* CsNbO2F2 (Amm2), (113) surface: ML-r²SCAN tensile surface stress τ averaged over in-plane directions 0.25 N/m
* RbScHBP2O9 (P-1), (1-10) surface: ML-r²SCAN tensile surface stress τ averaged over in-plane directions 0.50 N/m